# Predictions of a model fitted to DFT (not first-principles results)

ML-r2SCAN with HSE06 band edges gives a F atom occupying an O lattice site in tetragonal BaMoO4 (I4_1/a) (remark: further charges may be stable) an E(0/-1) - E_VBM of 5.25 eV. ML-r²SCAN gives the copper–hafnium anti-site defect pair in rhombohedral Hf3Ni8Cu (R3m) (charge: 0) a defect formation energy E_form of a closely spaced antisite pair of 0.35 eV. ML-r²SCAN gives triclinic NaPa3Pt8S12 (P1) (remark: without LO-TO splitting) a highest-frequency Γ mode without LO–TO splitting of 418 cm⁻¹. an ML model of a learned potential gives melt-quenched amorphous Se-As-Sb (9 at.% As and 3 at.% Sb, balance Se) a ρ of 4.20 g cm⁻³. ML-HSE06 with spin–orbit coupling gives the In0.0625Ga0.9375As0.125Sb0.875/InxAl1−xAs (x = 0.75) heterojunction on AlSb(001) (remark: this method failed a lab check) an E_c(In0.75Al0.25As) - E_c(In0.0625Ga0.9375As0.125Sb0.875) of -0.33 eV. ML-r²SCAN predicts that a dilute Cr solute in In (P63/mmc) has a solution energy referenced to the solute's elemental chemical potential of 0.92 eV. ML-r²SCAN gives CuPbAc8Si6O26 (P3) an estimated electronic band gap of 1.19 eV. ML-r²SCAN predicts that trigonal SmNiB4 (P3m1) (remark: without LO-TO splitting) has a highest-frequency Γ mode without LO–TO splitting of 981 cm⁻¹.